Within ML-r²SCAN, monoclinic MgHf3P4 (#13) is found to have an average phonon frequency ⟨ω⟩ of 218 1/cm.

Within ML-r²SCAN, trigonal Fe4Co3Rh3W2 (#143) is found to have a maximum local magnetic moment of 3.08 μ_B.

Within ML-r²SCAN, orthorhombic K2PtIrN2 (#47) is found to have an atomisation energy per atom including spin-orbit effects of 4.08 eV per atom.

monoclinic Ba2Sr3CaMg2Ge4O16 (#6) was studied in ML-r2SCAN shifted to the HSE06 gap, where its refractive index n_c at 589 nm equals 1.83.